Machine-learning estimates, not calculations

Task: estimate the estimated hybrid DFT (HSE06) result for a complex of a La-on-Hf substitution and an I-on-O substitution (La_Hf–I_O) in monoclinic HfO₂ [P2₁/c] (remark: shallow levels aren't counted).
Answer: ε(6+/4+) − Ev 0.38 eV